compound & functional & remark & conduction band offset of the second layer with respect to the first layer [eV] \\
\hline
InAlAs (In content 75%)/InAsSb (Sb content 25%) grown on InP(001) & ML-HSE06 + SOC & this method failed a lab check & -0.28 \\
AlP/In0.3125Ga0.6875P on Si0.75Ge0.25(110) & ML-HSE06 + SOC & this method failed a lab check & 0.41 \\
In0.1875Al0.125Ga0.6875Sb/In0.375Al0.625As0.5Sb0.5 on InAs0.5P0.5(001) & ML-HSE06 + SOC & this method failed a lab check & 0.03 \\
InAsSb (Sb content 6.25%)/AlP grown on InP(001) & ML-HSE06 + SOC & this method failed a lab check & 0.44 \\